Task: estimate the ML-r2SCAN meta-GGA result for SrTe2O7 [Imma] (at 300 K).
Answer: isotopically pure lattice thermal conductivity 4.0 W/(m K)

Q: What does ML-r²SCAN+rVV10 give for KErMgSe4S7 [Cmcm, no. 63] (evaluated at temperature T = 300 K)?
A: The isotopically pure lattice thermal conductivity is 0.76 W/(m K).

Task: estimate the ML-r2SCAN meta-GGA result for Si19Te8 [R3c] (at 300 K).
Answer: isotopically pure lattice thermal conductivity 4.4 W/(m K)

Q: What does ML-r²SCAN+rVV10 give for K2Pm2PbSe3S4 [P-1]?
A: The mean lattice thermal conductivity with one isotope of each element at 300 K by the Boltzmann equation in r2SCAN is 1.20 W/(m K).

Task: estimate the ML-r²SCAN+U result for Na2NiFeF7 [P-6m2, no. 187] (evaluated at temperature T = 300 K).
Answer: isotopically pure lattice thermal conductivity 1.73 W/(m K)

Task: estimate the ML-r2SCAN meta-GGA result for Sr8Mg3Nb4V2O26 [Pmc21].
Answer: mean lattice thermal conductivity with one isotope of each element at 300 K by the Boltzmann equation in r2SCAN 1.83 W/(m K)

Q: What does ML-r2SCAN meta-GGA give for Sr5Y5Cu3Te15Rh2 [P-1, no. 2] (evaluated at temperature T = 300 K)?
A: The isotopically pure lattice thermal conductivity is 0.69 W/(m K).

Q: What does ML-r²SCAN+rVV10 give for Cu2MnGeS4 [I-42m, no. 121] (evaluated at temperature T = 300 K)?
A: The isotopically pure lattice thermal conductivity is 6.6 W/(m K).

Task: estimate the ML-r²SCAN+rVV10 result for ordered CaTe0.75Se0.25 [Pmmm, no. 47] (evaluated at temperature T = 300 K).
Answer: isotopically pure lattice thermal conductivity 7.2 W/(m K)

Task: estimate the ML-r2SCAN meta-GGA result for GaNb(PO4)2(SO4) [Cc] (temperature: 300).
Answer: mean lattice thermal conductivity with one isotope of each element at 300 K by the Boltzmann equation in r2SCAN 1.42 W/(m K)

Q: What does ML-r²SCAN+rVV10 give for ordered AgInTe1.5S0.5 [C2, no. 5]?
A: The mean lattice thermal conductivity with one isotope of each element at 300 K by the Boltzmann equation in r2SCAN is 0.85 W/(m K).

Q: What does ML-r2SCAN meta-GGA give for NASICON-type SrZr4(PO4)6 (evaluated at temperature T = 300 K)?
A: The isotopically pure lattice thermal conductivity is 0.95 W/(m K).

Q: What does ML-r2SCAN meta-GGA give for HfZr2InN5 [P4_32_12, no. 96] (evaluated at temperature T = 300 K)?
A: The isotopically pure lattice thermal conductivity is 8.9 W/(m K).

Q: What does ML-r2SCAN meta-GGA give for K2Mg3Si3O10 [P2_1/c, no. 14] (evaluated at temperature T = 300 K)?
A: The isotopically pure lattice thermal conductivity is 2.42 W/(m K).

Q: What does ML-r²SCAN+rVV10 give for Sn2S3 [P2_1/m, no. 11] (evaluated at temperature T = 300 K)?
A: The isotopically pure lattice thermal conductivity is 2.10 W/(m K).

Task: estimate the ML-r2SCAN meta-GGA result for ordered Sr0.5Ca0.5AlP6 [Cmc2_1, no. 36] (evaluated at temperature T = 300 K).
Answer: isotopically pure lattice thermal conductivity 1.45 W/(m K)